Surrogate-model predictions

According to estimated HSE06, La on the In sublattice directly beside substitutional F on the O site in InGaZnO4 (P2/m) (an ordered alloy) has a binding energy associated with F_O(+1) + La_In(0) → F_O–La_In(+1) of 0.18 eV.
According to ML-predicted DFT-HSE06, gallium at the oxygen position next to an interstitial vanadium atom in quartz (SiO$_2$) (#154) has an E$_{bind}$ ((Ga$_\text{O}$-vanadium$_\text{i}$)$^{••}$ formed from Ga$_\text{O}^{•}$ + vanadium$_\text{i}^{•}$, energy cost of separating the pair) of 1.44 eV.
According to ML-predicted HSE06, substitutional W on the Ga site and Cd substituting for Ga side by side in 3C-GaP has a neutral-state association energy of 1.9 eV.
At the estimated HSE06 level, a complex of N in place of one O atom and an extra, interstitial Fe atom in HfSiO4 (I41/amd) shows a binding energy evaluated at the valence band's top of -3.85 eV.
At the surrogate HSE06 level, N on As's site next to W on Al's site in zinc-blende AlAs shows a neutral complex dissociation energy of 0.65 eV.
According to estimated HSE06, the Mg_Sn-N_i pair in rutile SnO2 (P42/mnm) has a binding energy at E_F = mid-gap of 2.85 eV.
At the ML-estimated HSE06 level, a Hf_Al substitution next to lithium on the aluminum site in α-Al2O3 shows a complex binding energy, Hf_Al(+1) + Li_Al(-2) → Hf_Al–Li_Al(-1) of 1.34 eV.
At the ML-HSE06 level, the nearest-neighbour pair of Bi at a site normally held by C and a single Al atom replacing C in C (Fd-3m) shows a binding energy (positive if they attract) (Al_C(0) + Bi_C(+1) → Al_C–Bi_C(+1)) of 1.79 eV.
According to estimated HSE06, an In_Ge substitution paired with a Mn_i interstitial in Ge-I has a binding energy for all-neutral constituents of 1.14 eV.
At the surrogate HSE06 level, the nearest-neighbour pair of one K atom in an interstitial position and S at a site normally held by O in hexagonal La2O3 shows a neutral-state association energy of 0.27 eV.
According to estimated HSE06, N on P's site next to a vacancy of P in zinc-blende InP (F-43m) has a binding energy for all-neutral constituents of 0.19 eV.
According to ML-HSE06, Na on Si's site next to Si on N's site in β-Si3N4 has an energy released by the reaction Na_Si(-3) + Si_N(+1) → Na_Si–Si_N(-2) of 2.88 eV.
According to ML-predicted HSE06, C in place of one Si atom paired with Ga on the Si site in zinc-blende SiGe (F-43m) (an ordered alloy) has a stabilization energy of the pair in C_Si(0) + Ga_Si(-1) → C_Si–Ga_Si(-1) of 0.09 eV.
According to ML-estimated HSE06, the Ni_i-O_i pair in wurtzite AlN has a binding energy with the Fermi level at the valence band's top of 0.24 eV.
At the ML-HSE06 level, a complex of a beryllium atom occupying a tungsten site and molybdenum on the tungsten site in 2H-WSe2 (P63/mmc) shows a binding energy of the 0 complex of 0.06 eV.
According to ML-estimated HSE06, a S atom occupying a N site next to an extra, interstitial Co atom in wurtzite GaN has a complex binding energy with E_F at the conduction band's bottom of -0.55 eV.
According to estimated HSE06, S at a site normally held by O and one Re atom in place of a host Hf atom side by side in monoclinic HfO2 has a binding energy of the pair in charge state +7 of -2.05 eV.
According to surrogate HSE06, a complex of iron at an interstitial site and vanadium at an interstitial site in monoclinic zirconium dioxide (P21/c, no. 14) has a binding energy (positive if they attract) (Fermi level at the conduction band's bottom) of 0.45 eV.
At the ML-estimated HSE06 level, the N_Te-Sc_Zn pair in ZnTe (F-43m) shows a fixed-charge binding energy (q = 0) of 0.78 eV.
At the surrogate HSE06 level, Ta occupying one In site as a nearest neighbour of Sc occupying one Ga site in CuAu-type InGaAs2 (an ordered alloy) shows a binding energy (positive if they attract) (Sc_Ga(0) + Ta_In(0) → Sc_Ga–Ta_In(0)) of 0.07 eV.
According to ML-HSE06, a complex of Cl at a Se site and a La_Zn substitution in zinc-blende ZnSe has a reaction energy gain for Cl_Se(+1) + La_Zn(+1) → Cl_Se–La_Zn(+2) of -0.22 eV.
At the estimated HSE06 level, the Li interstitial and an interstitial N atom on neighbouring sites in anatase TiO2 shows a binding energy (positive if they attract) (Li_i(+1) + N_i(+2) → Li_i–N_i(+3)) of -0.06 eV.
At the ML-HSE06 level, the silicon vacancy paired with interstitial copper in silicon shows an energy released by the reaction v_Si(-2) + Cu_i(+1) → v_Si–Cu_i(-1) of 2.03 eV.
According to surrogate HSE06, the B_Be-Ga_Be complex in wurtzite BeO (P63mc) has a binding energy of the -3 complex of 1.49 eV.
According to ML-estimated HSE06, the Na_i-O_i pair in β-Ga2O3 has a binding energy of the pair in charge state +2 of -0.17 eV.
According to estimated HSE06, a single Bi atom replacing Si and the In-on-Si substitution side by side in 4H-SiC (P63mc) has a binding energy (positive if they attract) (Fermi level at mid-gap) of 0.36 eV.
According to surrogate HSE06, the Re_Hf-Zn_Hf complex in Hf0.5Zr0.5O2 in hafnia's polar orthorhombic form, with Hf and Zr in alternate (001) planes has a E_B (neutral) of 5.09 eV.
According to surrogate HSE06, Cu replacing a Ge atom next to a Hf atom occupying a Ge site in argutite (GeO2) has a E_B (neutral) of 0.28 eV.
According to surrogate HSE06, the Ca_Cu-Fe_Cu pair in cuprite Cu2O has a binding energy at E_F = the valence band's top of -0.16 eV.
According to ML-estimated HSE06, the Te_O-Zn_i complex in wurtzite ZnO has a binding energy (positive if they attract) (between neutral defects) of 0.39 eV.
According to ML-HSE06, a single Ti atom replacing In with one Li atom in an interstitial position as its nearest neighbour in bixbyite In2O3 has a binding energy (positive if they attract) (Ti_In(+1) + Li_i(+1) → Ti_In–Li_i(+2)) of -0.24 eV.
According to ML-estimated HSE06, Sr substituting for B with the Mn interstitial as its nearest neighbour in cubic BN has a fixed-charge binding energy (q = -1) of 0.87 eV.